Estimates for ideal, clean interfaces

With ML-predicted r²SCAN+rVV10, we obtain for P63/mmc Cr2AlC(0001) on Fd-3m TiW(111) [bcc (111)] a work of interfacial separation of 4.9 J/m^2.
Calculations on an Os(0001) coating on ZnO(11−20) with ML-predicted r²SCAN+rVV10 (remark: this method failed a lab check: a work of adhesion's change between two substrates) yield a work of separation (WoS) of 1.9 J/m^2.
Calculations on the Ti5Si3(10-10)/NbP(103) interface with ML-predicted r²SCAN+rVV10 yield a work of interfacial separation of 3.9 J/m^2.
With ML-predicted r²SCAN+rVV10, we obtain for the Y5Si3(10-10)/Pd(111) interface a work of interfacial separation of 4.3 J/m^2.
With ML-predicted r²SCAN+rVV10, we obtain for a TiAl(101) coating on corundum-structured Ga2O3(11−20) (remark: this method failed a lab check: a work of adhesion's change between two substrates) a work of separation (WoS) of 2.6 J/m^2.
With ML-predicted r²SCAN+rVV10, we obtain for the Ag(111)/SrSn2As2(0001) interface a work of interfacial separation of 1 J/m^2.
With ML-predicted r²SCAN+rVV10, we obtain for Pbam Y4C5(100) on Im-3m Li(100) a work of interfacial separation of 1.4 J/m^2.
With ML-predicted r²SCAN+rVV10, we obtain for the Co2FeAl(100)/NaCl(100) interface (remark: this method failed a lab check: work of separation) a work of interfacial separation of 0.5 J/m^2.